- AuCu contact to Cd2SeTe(001): ML-r²SCAN with HSE06 band edges (remark: this method failed a lab check) n-SBH 0.11 eV
- dimolybdenum carbide contact to β-Ga2O3(100): ML-DFT-r2SCAN interfacial energy γ 2.13 J m-2
- cubic cobalt disilicide (111) with a cubic sodium oxide (111) overlayer: ML-r²SCAN+rVV10 (remark: this method failed a lab check) work of separation W_sep 0.53 J m-2
- Rh with Sn in solid solution (550 K): ML-DFT-r2SCAN segregation free energy at grain boundaries (ΔF_seg) -0.55 eV
- monoclinic C6H6AsBrO3 (space group #14): ML-r²SCAN+rVV10 average electron effective mass 4.2 mₑ
- MgBe7 (space group Pmm2), (100) surface: ML-DFT-r2SCAN γ_surf 1.65 J m-2
- N in Al at 900 K: ML-DFT-r2SCAN segregation free energy at grain boundaries (ΔF_seg) -0.31 eV
- trigonal SrLaSn2 (space group #164): ML-DFT-r2SCAN estimated E_gap 0.00 eV
- NbRuB4 (space group P6/mmm): ML-DFT-PBEsol modulus of rigidity (G) 190 GPa
- rhombohedral Sr3W2O9 (space group #167), point defect La_Sr, growth conditions giving the lowest defect formation energy: ML-r²SCAN with HSE06 band edges (remark: further charges may be stable) formation energy ΔE_f with the Fermi level at the center of the bandgap -0.62 eV
- tetragonal CdBeSe2 (space group #115), diffusion of interstitial Se, path: the easiest: ML-r²SCAN+rVV10 on a learned potential's paths migration barrier 0.29 eV
- monoclinic ordered Ba0.5Ca0.5Fe3O8 (space group #11), temperature: 300 K: ML-r²SCAN+U k_L (no isotope scattering) 4.8 W m⁻¹ K⁻¹
- triclinic NaCdGeAs2(001) surface (space group #2): ML-r²SCAN+rVV10 γ_surf 0.44 J m-2
- Ba2BiGaO6 (space group Fm-3m): ML-r²SCAN+rVV10 Drude plasma energy ħΩ_p 1.03 eV
- orthorhombic C4H6N2O3(010) surface (space group #19), from the bulk band edges: ML-DFT-r2SCAN E_vac − E_VBM 6.46 eV
- Ag3Mg2AsO6 (space group C2/m): ML-r²SCAN+rVV10 estimated E_gap 1.26 eV
- triclinic C14H14Cl2N2O4 (space group #2): ML-DFT-r2SCAN ion-clamped dielectric constant 2.96
- amorphous SiO2/HfO2 stack with a layer of gallium oxide: ML-DFT-r2SCAN (remark: a learned potential made the glass; this method failed a lab check; the HfO2 is largely crystalline) ΔV_th 0.134 V
- tetragonal CrZnAl2(103) surface (space group #123): ML-DFT-r2SCAN CO adsorption energy (r2SCAN) -1.30 eV
- Ca2Pd3 (space group Immm), (001) surface: ML-DFT-r2SCAN electron work function 2.23 eV
- cubic aluminum arsenide (100)/4H silicon carbide (0001)A heterostructure: ML-r²SCAN+rVV10 with HSE06 band edges band offset VBM(AlAs) − VBM(SiC) 0.72 eV
- HfZr2Si6W2C2 (space group P-4m2): ML-DFT-r2SCAN Drude plasma energy ħΩ_p 3.08 eV
- NiSiS3 (space group C2/m): ML-r²SCAN+rVV10 effective mass (holes) 2.87 mₑ
- orthorhombic Sr3Au2Ga3 (space group #63): ML-DFT-r2SCAN heat of formation -0.64 eV per atom